Machine-learning estimates, not calculations

estimated r²SCAN+rVV10 run on P6/mmm hafnium diboride (10-11) deposited on C2/m Pt₃Si(10-1) finished: work of separation per unit area = 3.73 J/m^2
estimated r²SCAN+rVV10 run on Pm-3m ScPt(110) on Pm-3n W(110) finished: work of separation per unit area = 3.71 J/m^2
estimated r²SCAN+rVV10 run on Im-3m Ta(100) on C2/m In2Ge2O7(010) (remark: this method failed a lab check: work of separation) finished: work of separation per unit area = 3.11 J/m^2
estimated r²SCAN+rVV10 run on Pnma IrGe(001) deposited on Pm-3m ThRh₃(100) finished: work of separation per unit area = 3.8 J/m^2
estimated r²SCAN+rVV10 run on P-6m2 niobium nitride (10-11) deposited on P4/mmm MnIr(112) finished: work of separation per unit area = 4.19 J/m^2
estimated r²SCAN+rVV10 run on P6/mmm SrPd₅(11-21) deposited on Cmce phosphorus(010) (remark: this method failed a lab check: work of separation) finished: work of separation per unit area = 2.05 J/m^2
estimated r²SCAN+rVV10 run on R-3m gallium germanium telluride (0001) deposited on Pnma SrCaSn(100) finished: work of separation per unit area = 0.53 J/m^2
estimated r²SCAN+rVV10 run on Pm-3m TbMg(100) on Pm-3m TiRu(111) finished: work of separation per unit area = 3.64 J/m^2